Properties predicted by machine learning for materials that may not exist (not calculations).

crystal & space group & theory & result \\
\hline
Si8H8FNO & Cc & ML-r²SCAN+rVV10 & m_h* 2.51 m_e \\
CrInY3S7 & P1 & ML-r²SCAN & m_h* 7.7 m_e \\
Y2Sr2Si4Ge & P4/n & ML-r²SCAN & estimated band gap 0.00 eV \\
(010)-oriented NbInCa2O6 surface & P2_1/c & ML-r²SCAN & surface energy per unit area 1.31 J m⁻² \\